# Properties predicted by machine learning for real and hypothetical materials

We ran ML-r²SCAN on a (100)-oriented surface of La2Pd2O7 (P21, no. 4) (from the bulk band edges) and found that its valence band maximum below the vacuum level is 4.80 eV. When a-Te-Sn-Se (30 at.% Sn and 16 at.% Se, balance Te) is calculated with ML-r²SCAN+rVV10 (remark: a learned potential made the glass), the dens. is 5.78 g/cm^3. When Vac(K) migration in K2SnTeSe5 (P21/c, no. 14) (ion charge: 1, path: the easiest) is calculated with ML-r²SCAN on a learned potential's paths, the diffusion barrier is 0.54 eV. When Rb2CaTl2CdBr12 (P-1) is calculated with ML-r²SCAN+rVV10, the m_e* is 0.72 m_e. When a (101)-oriented surface of HfMo7As12 (Cm, no. 8) is calculated with ML-r²SCAN, the γ_surf is 1.21 J m-2. We ran ML-r²SCAN on K3Gd3Ba2Sr4Ir18Sn18 (Cmm2, no. 35) and found that its E_f is -0.55 eV per atom. We ran ML-r²SCAN+rVV10 on bilayer FeI2 (remark: this method failed a lab check) and found that its interfacial work of separation is 0.216 J m-2. We ran ML-HSE06 on LiBAs (P-3m1, no. 164) and found that its high-frequency dielectric constant is 8.5. When a-Y0.6Al0.4O1.09N0.27 deposited on Si3Ge is calculated with ML-r²SCAN with hybrid band edges (remark: a learned potential made the glass; this method failed a lab check), the conduction band offset (insulator relative to the semiconductor) is 1.72 eV. We ran ML-r²SCAN on InAlF6 (R-3) and found that its high-frequency dielectric constant is 2.10. We ran ML-r²SCAN+rVV10 on a-As-Ge-Se (32 at.% Ge and 24 at.% Se, balance As) (remark: a learned potential made the glass) and found that its E is 34.6 GPa. When Ca6PtSb2 (P-62m, no. 189) is calculated with ML-r²SCAN+rVV10, the ħω_p is 1.50 eV. When CoBi(BO3)2 (Pmn21, no. 31) is calculated with ML-HSE06, the ε(0) is 19.1. When a (101)-oriented surface of La3LuMg4Si6Ni4P2 (P4/mmm, no. 123) is calculated with ML-r²SCAN, the vacuum work function is 3.68 eV. We ran ML-r²SCAN+rVV10 on the (411) surface of ZnTe (Im-3) (from the bulk band edges) and found that its valence band maximum below the vacuum level is 5.32 eV. When Y2Si2Bi8O19 (I-4, no. 82) is calculated with ML-r²SCAN (remark: without LO-TO splitting), the maximum zone-center phonon frequency (no LO-TO splitting) is 903 1/cm. When the (20-1) surface of Sb2S5 (C2/m) is calculated with ML-r²SCAN+rVV10, the γ_surf is 0.18 J m-2. When SrGeTeO6(11-22) on a Sb2S3(100) substrate, fit 2 is calculated with ML-r²SCAN+rVV10 with HSE06 band edges, the VBO (film − the substrate) is -2.71 eV. We ran ML-r²SCAN on Ir deposited on SiGe(110) and found that its interface energy per unit area is -0.94 J m-2. When FrNiAlF6 (Imma, no. 74) is calculated with ML-r²SCAN+U and HSE06, the high-frequency dielectric constant is 2.19. When the (001) surface of Ce5U10As12 (P4mm) is calculated with ML-r²SCAN, the γ_surf is 0.88 J m-2. We ran ML-r²SCAN+rVV10 with HSE06 band edges on hexagonal MoTe2(0001) on a La4Ti3O12(0001) substrate and found that its VBO (film − the substrate) is 1.23 eV. We ran ML-r²SCAN+rVV10 on C28H28CdCl2N8 (P-1) and found that its incompressibility is 13.7 GPa. When a (001)-oriented surface of Co2BC (Amm2, no. 38) is calculated with an ML model of the study of adsorption in HSE06+D4 (starting from r²SCAN's structures), the ΔE_ads(CO) at the HSE06-D4 level is -1.70 eV.